a Pb3Ba gate electrode on amorphous HfSiO4 was studied in ML-DFT (r2SCAN) (remark: a learned potential made the glass), where its unrelaxed work of separation equals 1.21 J/m².
Within ML-DFT (r2SCAN), Hf3Ta on amorphous Al2O3 (remark: a learned potential made the glass) is found to have a unrelaxed work of separation of 3.98 J/m².
a crystalline TaReN2 gate electrode on amorphous ZrO2, with 4.5 interfacial O atoms per nm² was studied in ML-DFT (r2SCAN) (remark: a learned potential made the glass), where its unrelaxed work of separation equals 4.46 J/m².
crystalline Zr3WN4 on amorphous Al2O3 was studied in ML-DFT (r2SCAN) (remark: a learned potential made the glass), where its unrelaxed work of separation equals 1.18 J/m².